ML estimates (not first-principles results)

ML-r2SCAN+U shifted to the HSE06 gap run on As1 O8 Ta4 V1 [C2/c] finished: predicted energy difference ΔE (absorption onset minus band gap) = 0.175 eV
ML-r2SCAN+rVV10 run on R-3m SmSI(0001) on P63mc ZnO(10-10) finished: shortest distance across the interface = 3.00 Å
ML-r2SCAN+SOC run on CaVZn3F13 [P21/m] finished: spin splitting ΔEVB = 0.00 meV
ML-r2SCAN shifted to the HSE06 gap+SOC run on At1 Gd1 O1 [P4/nmm] finished: direct contribution to the absorption coefficient at 589 nm = 0.0 per μm
ML-r2SCAN run on V3InC [Cmcm] finished: abs(P(EF)) = 0.0 %
ML-r2SCAN+rVV10 run on As1 Ca1 Ge1 Sr1 [F-43m] finished: frequency of the highest phonon mode = 221 1/cm
ML-HSE06 run on SrAgTeH [R-3m] finished: predicted smallest same-k valence-to-conduction gap with SOC = 2.14 eV
ML-r2SCAN+SOC run on Ag1 F1 In4 O6 [C2] finished: spin splitting ΔEVB = 13.04 meV
ML-r2SCAN run on Ag1 Mg3 Sr2 [R-3m] finished: energy of the lowest plasmon mode = 9.1 eV
ML-r2SCAN run on Co4 Nb2 Pd1 Pt1 [P4mm] finished: second-order elastic constant C11 = 308 GPa
ML-r2SCAN+rVV10 run on Ge7 S2 Se2 Te3 [C2/c], T = 300 K finished: lattice thermal conductivity κl in the c direction = 1.06 W/(m·K)
ML-r2SCAN run on La8 Sr3 [C2/m] finished: second-order elastic constant C11 = 33 GPa
ML-r2SCAN run on Ca2 Cu1 N1 Ni1 [P4/mmm] finished: imaginary dielectric function ε2 (interband only) at 5 eV = 3.33
ML-r2SCAN run on Ir1 O9 Ta3 [P63] finished: predicted minimum direct band gap = 1.89 eV
ML-r2SCAN run on Ge4 Ni15 Pt1 [P4/mmm] finished: E_coh with spin-orbit coupling = 4.62 eV/atom
ML-HSE06 run on B22H18O8 [P-1] finished: predicted Eg^SOC = 4.80 eV
ML-r2SCAN+rVV10 and r2SCAN run on K1 Pr1 Se4 Sn1 [P21] finished: maximum thickness-shear-mode (TSM) coupling coefficient k² = 1.7 %
ML-r2SCAN+rVV10 run on Hg1 Ni3 S4 [Pmn21] finished: saturation magnetic polarisation Js = 0.002 T
ML-r2SCAN+rVV10 run on Tl2CeBr6 [R-3], at 300 K finished: lattice thermal conductivity κl in the c direction = 0.310 W/(m·K)
ML-r2SCAN run on Ca4 Co2 Ge6 La2 Rh1 [C2/m] finished: imaginary dielectric function ε2 (interband only) at 0.75 eV = 29.1
ML-r2SCAN run on In1 La2 Sc1 Sn15 [Pmm2] finished: atomic volume = 27.4 Å³ per atom
ML-r2SCAN run on FeRu7Rh2 [P-1] finished: saturation magnetic polarisation Js = 0.008 T
ML-r2SCAN run on BaLa2MgRu [P4/mmm] finished: minimum unscreened plasma energy over polarizations = 2.75 eV
ML-r2SCAN+rVV10 run on film of cubic Li2S(110) on rhombohedral B6As(01-12) finished: interfacial dipole energy = -1.83 eV